Machine-learned estimates follow: all values approximate what the named method would give, and none is a calculation or measurement. Some random noise has been added.

We report the estimated HSE06 hybrid DFT association energy (neutral pair from neutral constituents, isolated defects minus complex) for H at an interstitial site complexed with F substituting for Ge (H_i–F_Ge) in zinc-blende Si0.5Ge0.5 (chemically ordered alloy) as 2.6 eV.
Method: estimated HSE06 hybrid DFT; property: sequential binding energy (energy with which the preformed neutral cluster holds one further neutral interstitial); structure: one chromium atom in an interstitial position bound to the P4V complex in diamond cubic Si (Fd-3m); value: about 2.33 eV.
Within the estimated HSE06 hybrid DFT approximation, the E$_{b}$ for neutral defects (positive means attraction) for the complex formed by a substitutional W impurity and a substitutional Au impurity in Si-I takes the value about 0.75 eV.
Checked the estimated HSE06 hybrid DFT binding energy of the complex (neutral pair from neutral constituents, positive = bound) for a defect pair of Mn at an interstitial site and Co at the Ge position in zinc-blende Si0.5Ge0.5 (an ordered alloy) and got 2.2 eV.
In estimated HSE06 hybrid DFT, the complex binding energy (neutral defects, positive = bound) associated with interstitial chlorine next to a substitutional molybdenum dopant in Ge (germanium) is 0.8 eV.
For the BeZn3V cluster in Si-I (remark: all defects neutral), the estimated HSE06 hybrid DFT total binding energy is 6.5 eV.
